Q: What does ML-r2SCAN meta-GGA give for an amorphous SiO₂–HfO₂ dielectric stack incorporating a layer of V–Te–O with cation fractions of 75% V and 25% Te (remark: a learned potential made the glass; this method failed a lab check; the HfO2 is largely crystalline)?
A: The ΔVth is -0.474 V.

Q: What does ML-r2SCAN meta-GGA give for an amorphous SiO₂–HfO₂ dielectric stack incorporating a layer of Li–W–O with cation fractions of 75% Li and 25% W (remark: a learned potential made the glass; this method failed a lab check; the HfO2 is largely crystalline)?
A: The ΔVth is -0.804 V.

Q: What does ML-r2SCAN meta-GGA give for an amorphous SiO₂–HfO₂ dielectric stack incorporating a layer of V–Ba–O with cation fractions of 75% V and 25% Ba (remark: a learned potential made the glass; this method failed a lab check; the HfO2 is largely crystalline)?
A: The ΔVth is -0.594 V.

Task: estimate the ML-r2SCAN meta-GGA result for an amorphous SiO₂–HfO₂ dielectric stack incorporating a layer of In–Ti–O with cation fractions of 50% In and 50% Ti (remark: a learned potential made the glass; this method failed a lab check; the HfO2 is largely crystalline).
Answer: ΔVth -0.092 V

Q: What does ML-r2SCAN meta-GGA give for SiO₂/HfO₂ (amorphous, oxide dipole layer with Ag/Zr = 50/50, Ag + Zr dose: 10.9×10¹⁴ atoms/cm²) (remark: a learned potential made the glass; this method failed a lab check; the HfO2 is largely crystalline)?
A: The ΔVth is -0.677 V.

Task: estimate the ML-r2SCAN meta-GGA result for amorphous SiO2/HfO2 with an oxide layer of 75% Ce and 25% Ca (remark: a learned potential made the glass; this method failed a lab check; the HfO2 is largely crystalline).
Answer: ΔVth -0.546 V

Task: estimate the ML-r2SCAN meta-GGA result for an amorphous SiO₂–HfO₂ dielectric stack incorporating a layer of Sr–Th–O with cation fractions of 75% Sr and 25% Th (remark: a learned potential made the glass; this method failed a lab check; the HfO2 is largely crystalline).
Answer: ΔVth -0.984 V

Task: estimate the ML-r2SCAN meta-GGA result for an amorphous SiO₂–HfO₂ dielectric stack incorporating a layer of Zr–P–O with cation fractions of 75% Zr and 25% P (remark: a learned potential made the glass; this method failed a lab check; the HfO2 is largely crystalline).
Answer: ΔVth -0.179 V